Output of a DFT surrogate for known or invented materials (not calculations).

Pd2PtZn9 (P-1, No. 2) / ML-DFT (r2SCAN) / G: 41.6 GPa
CsCo5O8 (C2/m) / ML-DFT (r2SCAN) / G: 68 GPa
Rh4SnMo (Pmn21) / ML-r2SCAN+rVV10 / G: 96 GPa
CdZnMn2Te4 (I-42m, No. 121) / ML-r2SCAN+rVV10 / G: 14.6 GPa
Sr2Ru2Te2N (C2/m, No. 12) / ML-DFT (r2SCAN) / G: 28.2 GPa
Y2Al3TeC5 (C2/m, No. 12) / ML-r2SCAN+rVV10 / G: 67 GPa
FrMnTlI2Br2 (P21/m, No. 11) / ML-r2SCAN+U+rVV10 / G: 5.2 GPa
Y2In4SiS5 (Cmmm) / ML-DFT (r2SCAN) / G: 19.1 GPa
Au4AlP10 (R3m, No. 160) / ML-DFT (PBEsol) / G: 41.9 GPa
Mg4Zn2In (R-3m, No. 166) / ML-DFT (r2SCAN) / G: 19.6 GPa
CaInN (C2/m, No. 12) / ML-DFT (r2SCAN) / G: 33.0 GPa
Sc2InSe4 (Cmcm, No. 63) / ML-r2SCAN+rVV10 / G: 30.0 GPa
Ta5AuC4 (R-3m) / ML-DFT (r2SCAN) / G: 130 GPa
Mg2Ir3Sb (P-3m1) / ML-DFT (r2SCAN) / G: 75 GPa
Sc2GeTe5 (P-3m1) / ML-DFT (r2SCAN) / G: 11.3 GPa
La2W2Si2N (C2/m, No. 12) / ML-DFT (r2SCAN) / G: 68 GPa